Surrogate-model predictions

* SnO2 (101) on KAlF4 (102): surrogate r2SCAN+rVV10 separation work 0.91 J m-2
* PtP2 (100) on SiGe (110): surrogate r2SCAN+rVV10 separation work 2.41 J m-2
* Ru (0001) on ZrNi3 (0001): surrogate r2SCAN+rVV10 separation work 5.16 J m-2
* α-W (110) on Ni2Si (100): surrogate r2SCAN+rVV10 separation work 4.76 J m-2
* I4/mcm CoSn2(100) on P63/mmc Ru(10-10): surrogate r2SCAN+rVV10 separation work 3 J m-2
* TaN (11-20) (P-6m2) on α-W (110): surrogate r2SCAN+rVV10 separation work 4.48 J m-2
* Na (100) on Co2B (110): surrogate r2SCAN+rVV10 separation work 1.82 J m-2
* P63/mmc Ru(10-11) on I4/mmm MoSi2(101): surrogate r2SCAN+rVV10 separation work 5.07 J m-2
* Mo2N (001) on Sc3InN (110): surrogate r2SCAN+rVV10 separation work 2.57 J m-2
* TaSb2 (10-1) on BaAg2 (011): surrogate r2SCAN+rVV10 separation work 1.21 J m-2
* Fm-3m Pd(100) on R-3m Ba3V2O8(01-12): surrogate r2SCAN+rVV10 (remark: this method failed a lab check: work of separation) separation work 0.85 J m-2
* Ni3Se2 (01-12) on Ca4P2O (001): surrogate r2SCAN+rVV10 (remark: this method failed a lab check: work of separation) separation work 0.71 J m-2
* I4/mcm Mo2B(001) on Pnma SrNbO3(010): surrogate r2SCAN+rVV10 separation work 4.35 J m-2
* HfRu (110) on SrGa4 (112): surrogate r2SCAN+rVV10 separation work 2.66 J m-2
* F-43m TmNiSb(100) on R-3m LiCoO2(10-14): surrogate r2SCAN+rVV10 separation work 1.85 J m-2
* LaMg (110) on Ru (10-11): surrogate r2SCAN+rVV10 separation work 3.56 J m-2
* ScPt3 (110) on Pd (100): surrogate r2SCAN+rVV10 separation work 3.87 J m-2
* RhSi (100) on Hf2S (10-12): surrogate r2SCAN+rVV10 separation work 3.45 J m-2
* I4/mmm TiGa3(112) on P63mc ZnO(10-10): surrogate r2SCAN+rVV10 (remark: this method failed a lab check: work of separation) separation work 1.7 J m-2
* Na3Sb (0001) on Mg3Sb2 (0001): surrogate r2SCAN+rVV10 separation work 0.79 J m-2
* P42/n Zr3Si(100) on P63/mmc Lu(10-10): surrogate r2SCAN+rVV10 separation work 3.02 J m-2
* Pb (111) coating on TiO2 (101) (anatase type): surrogate r2SCAN+rVV10 (remark: this method failed a lab check: a work of adhesion's change between two substrates) ideal work of separation (W_sep) 0.43 J m-2
* Fm-3m NaF(100) on Pnma PbBr2(100): surrogate r2SCAN+rVV10 separation work 0.15 J m-2
* ZrGe2 (021) on CoAl (100): surrogate r2SCAN+rVV10 separation work 4.22 J m-2
* Ti5Te4 (110) on NbGa3 (101): surrogate r2SCAN+rVV10 separation work 1.34 J m-2
* Cr5B3 (001) on BaHI (001): surrogate r2SCAN+rVV10 (remark: this method failed a lab check: work of separation) separation work 0.87 J m-2
* P63/mmc ZrNi3(10-10) on P63/mmc Pr(0001): surrogate r2SCAN+rVV10 separation work 3.24 J m-2
* NbIr3 (110) on perovskite CaSnO3 (100): surrogate r2SCAN+rVV10 (remark: this method failed a lab check: work of separation) separation work 3.03 J m-2
* Ta5Si3 (110) on Ag2BaGeS4 (100): surrogate r2SCAN+rVV10 (remark: this method failed a lab check: work of separation) separation work 2.41 J m-2
* V (110) on CdZnTe2 (112) [zincblende (110)]: surrogate r2SCAN+rVV10 (remark: this method failed a lab check: work of separation) separation work 2.01 J m-2
* Ni (111) on CrBr3 (0001): surrogate r2SCAN+rVV10 (remark: this method failed a lab check: work of separation) separation work 0.44 J m-2
* F-43m TiNiSn(110) on F-43m TaRuSb(110): surrogate r2SCAN+rVV10 separation work 4.4 J m-2